At the ML-r²SCAN level, ScTiBe2Au2 (P-3m1) shows a shear modulus of elasticity of 60 GPa.